Crystal; Symmetry; Functional; Result
Ag₇Fe₆Zn₉Y; Immm; ML-r2SCAN, quasi-harmonic to first order; average linear CTE at 300 K (r2SCAN) 17 ppm/°C
BaCd3P4O14; Pcca; ML-r2SCAN, quasi-harmonic to first order; average linear CTE at 300 K (r2SCAN) 9 ppm/°C
CoYSi₃; Cmmm; ML-r2SCAN; α_V/3 at 300 K 9 ppm/°C
Rh₂ZnO₄; P4₁22; ML-r2SCAN, quasi-harmonic to first order; average linear CTE at 300 K (r2SCAN) 6 ppm/°C
ZnTl₂GeTe₄; I4̄2m; ML-r2SCAN+rVV10; α_V/3 at 300 K 20 ppm/°C
Ba3LaIn4Pd8; Fm-3m; ML-r2SCAN, quasi-harmonic to first order; average linear CTE at 300 K (r2SCAN) 18 ppm/°C
Cu₂Si₂O₅; Aem2; ML-r2SCAN; α_V/3 at 300 K 7 ppm/°C
Zr₆C₂B₅; C2/m; ML-r2SCAN, quasi-harmonic to first order; average linear CTE at 300 K (r2SCAN) 6 ppm/°C
Al₂Gd₂Si₃; C2/m; ML-r2SCAN, quasi-harmonic to first order; average linear CTE at 300 K (r2SCAN) 10 ppm/°C
Sr₈Ge₂Bi₂O₁₅; R3̄c; ML-r2SCAN, quasi-harmonic to first order; average linear CTE at 300 K (r2SCAN) 12 ppm/°C
Pd5Au4Ge; P4/mmm; ML-r2SCAN, quasi-harmonic to first order; average linear CTE at 300 K (r2SCAN) 15 ppm/°C
TiBa₃O₅; P4/nmm; ML-r2SCAN, quasi-harmonic to first order; average linear CTE at 300 K (r2SCAN) 13 ppm/°C
Ga₂Ni₃As; Pnma; ML-r2SCAN; α_V/3 at 300 K 13 ppm/°C
Ni₄ZrMg₃O₉; R3c; ML-r2SCAN, quasi-harmonic to first order; average linear CTE at 300 K (r2SCAN) 9 ppm/°C
AlGaZnO₄; Imma; ML-r2SCAN; α_V/3 at 300 K 6 ppm/°C
VAlYLi₂O₆; C2/m; ML-r2SCAN; α_V/3 at 300 K 11 ppm/°C